Surrogate-model predictions

1. corundum (Al2O3), 1NN complex of one C atom in an interstitial position with the Co_i defect: ML-predicted HSE06 (remark: shallow levels aren't counted) E(+2/+1) − E_VBM 3.24 eV
2. monoclinic ZrO2, substitutional I on the O site next to substitutional As on the Zr site: surrogate HSE06 (remark: shallow levels aren't counted) location of ε(0/-2) above the valence band edge 4.27 eV
3. rutile GeO2, As_Ge-Li_Ge complex: ML-estimated HSE06 (remark: shallow levels aren't counted) -1/-2 level, VBM-referenced 1.47 eV
4. bixbyite In2O3, Cl_O substitution paired with substitutional N on the O sublattice: ML-HSE06 (remark: shallow levels aren't counted) transition level above valence band (+1/0) 1.4 eV
5. monoclinic HfO2, Zr on Hf's site next to interstitial Fe: ML-predicted HSE06 (remark: shallow levels aren't counted) ε(+4/+3) above the valence band maximum 0.79 eV
6. 2H-WSe2 (space group P63/mmc), Sc in place of one W atom beside Cd on the W site: ML-estimated HSE06 (remark: shallow levels aren't counted) position of the -1/-2 level above the VBM 0.81 eV
7. α-quartz SiO2, extra K atom between lattice sites with an extra Li atom between lattice sites as its nearest neighbour: ML-estimated HSE06 (remark: shallow levels aren't counted) E(+2/0) − E_VBM 5.03 eV
8. C (space group Fd-3m), Si_C-F_i pair: estimated HSE06 (remark: shallow levels aren't counted) transition level above valence band (0/-1) 0.77 eV
9. β-Ga2O3, beryllium replacing a gallium atom paired with molybdenum at a gallium site: ML-HSE06 (remark: shallow levels aren't counted) location of ε(0/-1) above the valence band edge 3.6 eV
10. wurtzite GaN (space group P63mc), Ta occupying one Ga site adjacent to Mn substituting for Ga: ML-predicted HSE06 (remark: shallow levels aren't counted) thermodynamic +1/0 level above the valence band 2.84 eV
11. SiGe, ordered as zinc blende (the real alloy is random), Sn at a Ge site beside an Ag atom occupying a Ge site: surrogate HSE06 (remark: shallow levels aren't counted) 0/-1 level relative to the VBM 0.45 eV
12. zinc-blende GaAs (space group F-43m), Zr-on-Ga substitution immediately neighbouring interstitial H: ML-HSE06 (remark: shallow levels aren't counted) transition level above valence band (+2/0) 0.39 eV
13. diamond cubic Si (space group Fd-3m), Ni on Si's site next to interstitial vanadium (V, which isn't a vacancy): surrogate HSE06 (remark: shallow levels aren't counted) donor level (+1/0) above Ev 0.65 eV
14. wurtzite AlN (space group P63mc), nearest-neighbor pair of an Y_Al substitution and Cl replacing a N atom: estimated HSE06 (remark: shallow levels aren't counted) transition level above valence band (+1/0) 4.81 eV
15. orthorhombic Si2N2O, one Se atom in place of a host N atom in the first coordination shell of a vacant O site: ML-predicted HSE06 (remark: shallow levels aren't counted) -2/-3 level, VBM-referenced 6.59 eV
16. rhombohedral LaAlO3 (space group R-3c), gallium at an aluminum site next to a Ta_La substitution: ML-predicted HSE06 (remark: shallow levels aren't counted) transition level for 0/-1 relative to the VBM 5.11 eV
17. HfZrO4 (space group Pc), Al on Zr's site next to Li on Zr's site, an ordered alloy: ML-predicted HSE06 (remark: shallow levels aren't counted) location of ε(-2/-4) above the valence band edge 2.07 eV
18. cubic Y2O3, S on O's site next to interstitial N: surrogate HSE06 (remark: shallow levels aren't counted) +6/+5 level relative to the VBM 0.12 eV
19. zinc-blende GaP, Cl on P's site next to interstitial Cr: estimated HSE06 (remark: shallow levels aren't counted) location of ε(+3/+2) above the valence band edge 0.28 eV
20. ZrSiO4 (space group I41/amd), 1NN complex of the Y-on-Si substitution with the Mg_Zr substitutional defect: ML-HSE06 (remark: shallow levels aren't counted) position of the +2/+1 level above the VBM 0.06 eV
21. 4H-SiC (space group P63mc), nearest-neighbour configuration of O substituting for Si and F on the C sublattice: surrogate HSE06 (remark: shallow levels aren't counted) +2/+1 ionization level above the VBM 1.2 eV
22. zinc-blende GaSb, single Y atom replacing Ga and the Na_Ga substitutional defect on neighbouring sites: surrogate HSE06 (remark: shallow levels aren't counted) (0/-1) level measured from the valence band maximum 0.12 eV
23. zinc-blende InP (space group F-43m), Ta_In-V_In complex: ML-HSE06 (remark: shallow levels aren't counted) thermodynamic charge transition level (+1/0) from the valence band 0.17 eV
24. anatase TiO2, Zn in place of one Ti atom beside Ta on the Ti site: surrogate HSE06 (remark: shallow levels aren't counted) thermodynamic charge transition level (+3/+2) from the valence band 0.44 eV
25. crystalline InGaZnO4, with Ga and Zn ordered in rows, Zr on Ga's site next to interstitial Ga: ML-HSE06 (remark: shallow levels aren't counted) +4/+2 charge-state transition energy above the VBM 2.13 eV
26. A-type La2O3, C_La substitutional defect directly beside substitutional Ti on the La site: estimated HSE06 (remark: shallow levels aren't counted) -3/-4 charge-state transition energy above the VBM 4.27 eV
27. β-Si3N4 (space group P63/m), nearest-neighbor pair of an oxygen atom occupying a nitrogen site and substitutional gallium on the silicon sublattice: ML-estimated HSE06 (remark: shallow levels aren't counted) energy of the 0/-2 transition above the valence band top 4.66 eV
28. germanium, nearest-neighbor pair of interstitial oxygen and an extra, interstitial manganese atom: ML-HSE06 (remark: shallow levels aren't counted) ε(+2/+1) − E_V 0.12 eV
29. MgO (space group Fm-3m), complex of phosphorus replacing an oxygen atom and antimony in place of one magnesium atom: ML-predicted HSE06 (remark: shallow levels aren't counted) transition level above valence band (+6/+4) 0.31 eV
30. fluorite CaF2, 1NN complex of Sr at a site normally held by Ca with Lu substituting for Ca: surrogate HSE06 (remark: shallow levels aren't counted) (+2/+1) level measured from the valence band maximum 0.39 eV